Within ML-r2SCAN+U shifted to the HSE06 gap, Co2Li3NO6 (#12) is found to have an ideal solar cell efficiency for a 0.5 μm thick absorber with direct absorption only of 3.6 %.
Within ML-r2SCAN+rVV10 shifted to the HSE06 gap, Ge17H15Nb3OS (P-1) is found to have an ideal solar cell efficiency for a 0.5 μm thick absorber with direct absorption only of 21.8 %.